formula & space group & method & remark & result \\
\hline
tetragonal SrMoO4(001) covered by hexagonal Hf(0001), coincidence cell 2 & - & ML-r²SCAN+rVV10 & this method failed a lab check & work of separation 2.65 J/m^2 \\
C20H18N4NiO6 & P-1 & ML-HSEsol & - & estimated band gap Eg 3.55 eV \\